Output of a DFT surrogate for possibly hypothetical materials

ML-r2SCAN shifted to the HSE06 gap run on Cu8Ge8O7N8S in Cm finished: long-wavelength Δn = 0.069
ML-r2SCAN+U shifted to the HSE06 gap run on W2V2LaCa3O12 in P2_1 finished: long-wavelength Δn = 0.223
ML-r2SCAN shifted to the HSE06 gap run on AuAsSe2 in Pna2_1 finished: long-wavelength Δn = 0.43
ML-r2SCAN+U shifted to the HSE06 gap run on NiBaB2O5 in P1 finished: long-wavelength Δn = 0.083
ML-r2SCAN+rVV10 shifted to the HSE06 gap run on H14C10IClO9 in I4mm finished: long-wavelength Δn = 0.097
ML-r2SCAN+rVV10 shifted to the HSE06 gap run on YNaSeS in R3m finished: long-wavelength Δn = 0.117
ML-r2SCAN+U shifted to the HSE06 gap run on NiFeAc4LiHO12 in P-1 finished: long-wavelength Δn = 0.151
ML-r2SCAN+rVV10 shifted to the HSE06 gap run on C20H16F8Ta4O4 in P-1 finished: long-wavelength Δn = 0.32
ML-r2SCAN shifted to the HSE06 gap run on Fe2MgBa4O8 in R3 finished: long-wavelength Δn = 0.029
ML-r2SCAN+rVV10 shifted to the HSE06 gap run on GaLiSb4 in Pnma finished: long-wavelength Δn = 0.31
ML-r2SCAN+rVV10 shifted to the HSE06 gap run on C2H8N6MgY2 in P2_1/c finished: long-wavelength Δn = 0.087
ML-r2SCAN shifted to the HSE06 gap with spin–orbit coupling run on Pb3BaSI4F12 in P4mm finished: long-wavelength Δn = 0.49
ML-r2SCAN+U shifted to the HSE06 gap run on CoK5F8 in Cmmm finished: long-wavelength Δn = 0.0140
ML-r2SCAN+rVV10 shifted to the HSE06 gap run on Ag2SbPSe4 in P1 finished: long-wavelength Δn = 0.37
ML-r2SCAN shifted to the HSE06 gap run on PdCs2TeO6 in P-3m1 finished: long-wavelength Δn = 0.267
ML-r2SCAN shifted to the HSE06 gap run on Ag2CaCCl8 in P4_2/m finished: long-wavelength Δn = 0.116
ML-r2SCAN+U+rVV10 shifted to the HSE06 gap run on Tl2NaSbCl6 in C2/m finished: long-wavelength Δn = 0.0185
ML-r2SCAN shifted to the HSE06 gap run on Ba2ZnTa2O8 in P21/c finished: long-wavelength Δn = 0.030
ML-r2SCAN shifted to the HSE06 gap run on KRbB2H8 in R-3m finished: long-wavelength Δn = 0.0032
ML-r2SCAN shifted to the HSE06 gap run on Rb2O2H2SCl4 in Cm finished: long-wavelength Δn = 0.217
ML-r2SCAN+rVV10 shifted to the HSE06 gap run on Y2SrTe4 in Cmcm finished: long-wavelength Δn = 0.053
ML-r2SCAN shifted to the HSE06 gap run on RuAgF7 in Imma finished: long-wavelength Δn = 0.40
ML-r2SCAN+rVV10 shifted to the HSE06 gap run on AlCsTe2 in C2/c finished: long-wavelength Δn = 0.093
ML-r2SCAN shifted to the HSE06 gap run on SnZnNiF6 in P312 finished: long-wavelength Δn = 0.0056